Surrogate-model predictions

Calculations on the chromium-zinc pair (Cr_i–Zn_C) in 4H-SiC (P63mc) with estimated HSE06 (remark: shallow levels aren't counted) yield a transition level above valence band (+2/+1) of 0.46 eV.